Estimates, from a fitted model

compound | ML-estimated enthalpy of formation [eV/atom]
Dy3BrO4 | -3.7
Sr₄OF₆ (P6₃mc, #186) | -4.0
Sb0.5Bi0.5I3 | -0.34
Ga₂Co | -0.26
NI3 | 0.35
TlNiSe | -0.27
EuNbN₄O₁₀ | -1.2
Rh₂Pb | -0.09
LuTa11Ru2 | -0.16
BaTiFeF8 | -3.4
AlVAgPSe₇ | -0.50
Ni2Pr2Se5 | -1.3
SrFePO | -1.8
CoBrO | -0.9
Al5In3 | 0.04
BeN₂ | -0.39